{"compound": "Ge0.6Y0.4OxNy glass (N/(N+O) = 0.37)", "method": "an ML model of a learned potential", "density [g/cm³]": 4.64}